Values estimated by a neural network for possibly hypothetical materials (not simulated directly).

When Hf3SnO8 (P-4c2) (at 300 K) is calculated with ML-DFT-r2SCAN, the κL (isotopically pure) is 2.9 W/(m K).
When ScSn₃F₁₅ (scandium tin fluoride) (C2/m) (T/K = 300) is calculated with ML-DFT-r2SCAN, the κL (isotopically pure) is 2.4 W/(m K).
When K₄BiSbCl₁₂ (P1) (T/K = 300) is calculated with ML-r2SCAN+rVV10, the κL (isotopically pure) is 0.3 W/(m K).
When K3AgHgSb2 (Pc) (temperature: 300) is calculated with ML-DFT-r2SCAN, the directionally averaged lattice thermal conductivity κl at room temperature for a monoisotopic composition (Peierls–Boltzmann equation, r2SCAN) is 0.5 W/(m K).
We ran ML-r2SCAN+U on Rb₂PdO₃ (rubidium palladium oxide) (Cmce) (T/K = 300) and found that its κL (isotopically pure) is 2.1 W/(m K).
We ran ML-DFT-r2SCAN on RhTa8Pt8AuGa9 (P31m) (temperature: 300) and found that its directionally averaged lattice thermal conductivity κl at room temperature for a monoisotopic composition (Peierls–Boltzmann equation, r2SCAN) is 15 W/(m K).
When Mg2Zn4Cd3Te2S7 (Pm) is calculated with ML-DFT-r2SCAN, the directionally averaged lattice thermal conductivity κl at room temperature for a monoisotopic composition (Peierls–Boltzmann equation, r2SCAN) is 5 W/(m K).
We ran ML-r2SCAN+D4 on ZrIn₆Te₂S₁₅ (P-3m1) and found that its directionally averaged lattice thermal conductivity κl at room temperature for a monoisotopic composition (Peierls–Boltzmann equation, r2SCAN) is 2.0 W/(m K).
We ran ML-DFT-r2SCAN on Nb₄Ge₁₂Sb₂Ru₄Pt₂O₃₉ (P-1) (temperature: 300) and found that its directionally averaged lattice thermal conductivity κl at room temperature for a monoisotopic composition (Peierls–Boltzmann equation, r2SCAN) is 6 W/(m K).
When LaPrRhIrO₆ (Cm) (temperature: 300) is calculated with ML-DFT-r2SCAN, the directionally averaged lattice thermal conductivity κl at room temperature for a monoisotopic composition (Peierls–Boltzmann equation, r2SCAN) is 10 W/(m K).
When BaWS₄ (barium tungsten sulfide) (Pnma) (T/K = 300) is calculated with ML-DFT-r2SCAN, the κL (isotopically pure) is 0.6 W/(m K).
We ran ML-DFT-r2SCAN on CuCrZrS₄ (copper chromium zirconium sulfide) (P4₁22) (temperature: 300) and found that its directionally averaged lattice thermal conductivity κl at room temperature for a monoisotopic composition (Peierls–Boltzmann equation, r2SCAN) is 5 W/(m K).
We ran ML-DFT-r2SCAN on BaSrMgTeO₆ (F-43m) (T/K = 300) and found that its κL (isotopically pure) is 2.9 W/(m K).
When Zn2TeS (I-42d) (at 300 K) is calculated with ML-DFT-r2SCAN, the κL (isotopically pure) is 14 W/(m K).
When SrNbN₃ (strontium niobium nitride) (C2/m) (T/K = 300) is calculated with ML-DFT-r2SCAN, the κL (isotopically pure) is 5 W/(m K).
We ran ML-r2SCAN+rVV10 on CaGe₄Se₅ (P4₂mc) (temperature: 300) and found that its directionally averaged lattice thermal conductivity κl at room temperature for a monoisotopic composition (Peierls–Boltzmann equation, r2SCAN) is 1.7 W/(m K).
We ran ML-r2SCAN+U on FePaAsO₅ (C2/c) (T/K = 300) and found that its κL (isotopically pure) is 2.7 W/(m K).
We ran ML-DFT-r2SCAN on HgBrF (P4/nmm) (T/K = 300) and found that its κL (isotopically pure) is 0.8 W/(m K).
We ran ML-DFT-r2SCAN on CdMg₇O₈ (cadmium magnesium oxide) (P3m1) and found that its directionally averaged lattice thermal conductivity κl at room temperature for a monoisotopic composition (Peierls–Boltzmann equation, r2SCAN) is 30 W/(m K).
When zinc-blende SnSi is calculated with ML-r2SCAN+rVV10, the directionally averaged lattice thermal conductivity κl at room temperature for a monoisotopic composition (Peierls–Boltzmann equation, r2SCAN) is 102 W/(m K).
We ran ML-r2SCAN+rVV10 on BiKGe₂Se₆ (R3) (temperature: 300) and found that its directionally averaged lattice thermal conductivity κl at room temperature for a monoisotopic composition (Peierls–Boltzmann equation, r2SCAN) is 0.5 W/(m K).
When SrMg₁₂Hg₃Se₁₆ (strontium magnesium mercury selenide) (P2₁) is calculated with ML-r2SCAN+rVV10, the directionally averaged lattice thermal conductivity κl at room temperature for a monoisotopic composition (Peierls–Boltzmann equation, r2SCAN) is 1.2 W/(m K).
We ran ML-DFT-r2SCAN on YBi₂O₄Cl (P4/mmm) (T/K = 300) and found that its κL (isotopically pure) is 7 W/(m K).
When Ra4GaTaO8 (Cmmm) (at 300 K) is calculated with ML-DFT-r2SCAN, the κL (isotopically pure) is 4 W/(m K).
We ran ML-DFT-r2SCAN on MgWSiN₄ (Cc) (T/K = 300) and found that its κL (isotopically pure) is 22 W/(m K).
When Sb₂Te₃ (Pnma) (T/K = 300) is calculated with ML-r2SCAN+rVV10, the κL (isotopically pure) is 0.8 W/(m K).
We ran ML-r2SCAN+rVV10 on CaMgN₂ (calcium magnesium nitride) (R-3m) and found that its directionally averaged lattice thermal conductivity κl at room temperature for a monoisotopic composition (Peierls–Boltzmann equation, r2SCAN) is 17 W/(m K).
When AgCuMgSiTe4 (I-4) is calculated with ML-DFT-r2SCAN, the directionally averaged lattice thermal conductivity κl at room temperature for a monoisotopic composition (Peierls–Boltzmann equation, r2SCAN) is 2.4 W/(m K).
We ran ML-DFT-r2SCAN on InNbF₆ (indium niobium fluoride) (Fm-3m) (T/K = 300) and found that its κL (isotopically pure) is 0.6 W/(m K).
When Rb₂ZrSi₂O₇ (P2₁/m) (T/K = 300) is calculated with ML-DFT-r2SCAN, the κL (isotopically pure) is 2.3 W/(m K).
When RbAl₃P₆O₂₀ (P1) (T/K = 300) is calculated with ML-DFT-r2SCAN, the κL (isotopically pure) is 2.4 W/(m K).
When BaMn₃S₄ (barium manganese sulfide) (P2₁/c) (T/K = 300) is calculated with ML-DFT-r2SCAN, the κL (isotopically pure) is 1.1 W/(m K).